Machine-learning estimates, not calculations

nickel disilicide (111)/bismuth tetratitanate (20-1) interface
functional: estimated r²SCAN+rVV10
remark: this method failed a lab check: work of separation
interfacial work of separation: 1 J m⁻²